TlRb₅Se₄ in Pmmn was studied in ML-r2SCAN+rVV10, where its highest phonon frequency ω_max equals 179 cm^-1. Within ML-r²SCAN, SnSc₃ in Pm3̄n is found to have a F_vib(1000 K) of -401 meV per atom. Mg₂SrRbF₇ in Imma was studied in ML-HSE06, where its estimated minimum vertical gap between the valence and conduction bands equals 8.81 eV. Within ML-r²SCAN, HgBaF₄ in C2/c is found to have an estimated minimum vertical gap between the valence and conduction bands of 3.29 eV. Al₅V₂ in P4/mbm was studied in ML-r²SCAN, where its mass density equals 3.69 g/cm³. Cs2TlBiSe3 in P32 was studied in ML-r2SCAN + SOC, where its r2SCAN band gap with spin-orbit coupling equals 1.24 eV. MgGeTe₂ in R3m was studied in ML-r2SCAN+rVV10, where its electron effective mass along c equals 0.49 m0. Within ML-r2SCAN+rVV10 with HSE06 band edges, an oxygen self-interstitial in AuLa₃O₆ in P2/m (growth conditions most conducive to defect formation) (remark: further charges may be stable) is found to have an E_f(q = +2, E_F = E_VBM) of 1.12 eV. Within ML-r²SCAN, PdV₂Ti in Ama2 is found to have a free-carrier plasma energy without interband screening of 2.40 eV. Within ML-r2SCAN+rVV10, AgNaCs₄I₆ in P2₁ is found to have an energy distance from the lowest conduction band to the next of 0.69 eV. Interstitial hydrogen in GaMg₂AsN₄ in Pmn2₁ (growth conditions most conducive to defect formation) was studied in ML-r2SCAN with HSE06 band edges (remark: further charges may be stable), where its E_f(q = +1, E_F = E_VBM) equals -0.62 eV. Pb₂SbTe₄ in Cmmm was studied in ML-r2SCAN+rVV10, where its free-carrier plasma energy without interband screening equals 3.19 eV.